Output of a DFT surrogate for known or invented materials (not calculations).

At the ML-r2SCAN level, Ba1 Gd1 La1 O5 Zn1 (space group Fmmm) shows a mean electron effective mass of 0.91 electron masses.
According to ML-r2SCAN, Ir1 O6 Ti2 (space group P4₂/mnm) (remark: without LO-TO splitting) has a highest zone-center phonon frequency of 787 cm⁻¹.
At the ML-r2SCAN+rVV10 with HSE06 band edges level, tetragonal HfO₂(101) grown on tetragonal BaTe₃(101) shows a valence offset (film less substrate) of -2.93 eV.
According to ML-r2SCAN, the (121) surface of Al1 N4 Sc3 (space group P2/c) (from the bulk band edges) has an ionization potential of 3.90 eV.
At the ML-r2SCAN level, PrRh3Au2 (space group I-4) shows a resistivity at 300 K of 55 μΩ cm.
At the ML-r2SCAN level, Al1 Cd1 Li1 Mg1 O4 (space group Pc) shows a shear modulus of 42.8 GPa.
At the ML-r2SCAN level, Sr2Mg12Au7 (space group P-6) shows a plasma frequency of 4.34 eV.
At the ML-HSE06 level, Al1 In1 Mg1 S4 (space group Pnma) shows a predicted band gap of 3.17 eV.
At the ML-HSE06 with spin-orbit coupling where it matters, averaged at 300 K, over all directions level, BeHg2CdSe4 (space group I-42m) shows a mean hole mass in HSE06 of 0.63 mₑ.
According to ML-r2SCAN+rVV10, germanium hafnium oxide glass (Ge₀.₈₆Hf₀.₁₄O₂) (remark: a learned potential made the glass) has a Young's modulus of 52.7 GPa.
According to ML-r2SCAN+U, Zn3LaMn4O12 (space group P-42m) has a plasma frequency of 2.40 eV.
At the ML-r2SCAN level, AlSiLaOx glass (Al:Si:La = 54:37:9) (remark: a learned potential made the glass) shows a static dielectric constant of 7.9.